In3LaN4 in Cm, no. 8
functional: ML-r²SCAN
estimated band gap: 0.44 eV

InAlP (In fraction 0.6875)–CdSe heterointerface grown on ZnTe(001)
functional: ML-HSE06+SOC
remark: this method failed a lab check
hole barrier from the first layer into the second: 0.44 eV

MgCu2 on ZnO(000-1)
functional: ML-r²SCAN
interface energy: -2.15 J/m²

Ge in I41/amd, dilute Co solute
functional: ML-r²SCAN
heat of solution from its element: 0.81 eV

Hg0.5Mg0.5S/AlAs0.875P0.125 on Si0.75Ge0.25(001)
functional: ML-HSE06+SOC
remark: this method failed a lab check
hole barrier from the first layer into the second: -0.87 eV

ScSn2 on AlSb(110)
functional: ML-r²SCAN
interface energy: 0.32 J/m²

Mg3P2 in Ia-3, Al on Mg's site
functional: ML-HSE
remark: further charges may be stable
transition level above valence band (+1/0): 2.21 eV

MgSi2B12 in Pnma
functional: ML-r²SCAN
mean linear thermal expansion at 300 K: 4.0 ppm/K

Nb3Si in P4_2/n, no. 86, Nb–Si exchange defect, charge: 0
functional: ML-r²SCAN
energy to exchange two nearby atoms: 3.29 eV

ZrIr3 on Cd2SeTe(110)
functional: ML-r2SCAN with HSE06 band edges
remark: this method failed a lab check
electron barrier: -0.21 eV

Cr2SiS3 in Pm
functional: ML-r2SCANh
static dielectric constant: 15.4

amorphous Si72Ge28 oxynitride with 43% N
functional: ML-r2SCAN with HSE06's shift
remark: a learned potential made the glass; this method failed a lab check
estimated Tauc gap: 4.38 eV

AgPd3Te6 in R3
functional: ML-r2SCAN+rVV10
formation energy: -0.22 eV/atom

Mg2CaAs2 in P-3m1, no. 164, Li atom occupying a Mg lattice site (Li_Mg)
functional: ML-r2SCAN with HSE06 band edges
remark: further charges may be stable
transition level above valence band (0/-1): 0.03 eV

tetragonal BiOBr(001) on top of cubic Co2FeAl(110)
functional: ML-r2SCAN+rVV10
remark: this method failed a lab check
work of separation: 0.56 J/m²

Bi2CaBa4 in R-3m, no. 166
functional: ML-HSE06+D3
estimated band gap: 0.00 eV

NaLaMgH6 in P3
functional: ML-r²SCAN
mean electron effective mass: 1.08 m_e

Sc3Ni2Si4 in I-43m, (310) surface
functional: ML-r²SCAN
surface energy: 1.67 J/m2

In3Te4 in P63/m
functional: ML-r²SCAN
bulk modulus: 20.1 GPa

Be5Pt2Rh4 in I4mm, no. 107
functional: ML-r²SCAN
shear modulus: 114 GPa

Ca2Ag3Zn4In in P-4m2
functional: ML-r²SCAN
plasma frequency: 5.74 eV

cubic ZnSe(110) grown on triclinic Ca2V2O7(001)
functional: ML-r2SCAN+rVV10 with HSE06 band edges
valence offset (film less substrate): 2.77 eV

monolayer ZrSe2 on Sb(0001)
functional: ML-r2SCAN+rVV10 with HSE06 band edges
remark: this method failed a lab check
electron barrier: 0.21 eV

LaSr4AsSe4 in I4/m, no. 87
functional: ML-r²SCAN
electronic permittivity by r2SCAN: 5.94